Estimated by a model fitted to DFT

| Formula | System | Theory | Remark | Transition level below conduction band (-2/-3) [eV] |
|---|---|---|---|---|
| m-HfO2 | Ti_Hf–Cu_i pair | ML-predicted HSE06 | shallow levels aren't counted | 0.03 |